Learned estimates of DFT results.

ML-r2SCAN+rVV10 with HSE06 band edges predicts that a film of trigonal La2O3(0001) on Na2Te(111) has a barrier height for electrons going from Na2Te to La2O3 of 1.06 eV. ML-r2SCAN shifted to the HSE06 gap predicts that N14OSi5Y8 [P-1] has a long-wavelength Δn of 0.036. ML-r2SCAN+rVV10 predicts that PtCoO2(11-20)/cubic LaAlO3(100), fit 2 has a smallest cross-interface atomic separation of 1.88 Å. ML-r2SCAN with HSE06 band edges predicts that a Pd5In3/CdS(0001) Schottky junction (remark: this method failed a lab check) has a Schottky barrier to the valence band of 1.83 eV. ML-r2SCAN meta-GGA gives the hafnium iron sulfide HfFe2S4 [Fd-3m] a λ at the reflectance dip of 556 nm. ML-r2SCAN+rVV10 shifted to the HSE06 gap gives Al3SbSe3 [P2_13] an α at 589 nm (direct transitions only) of 0.1 per μm. ML-r2SCAN+rVV10 predicts that Be15Sb8Se4SrTe12 [P3] has a hole effective mass along c of 3.9 mₑ. ML-r2SCAN+U+rVV10 predicts that AsTi(NO4)3 [R-3] has an E-modulus of 35.5 GPa.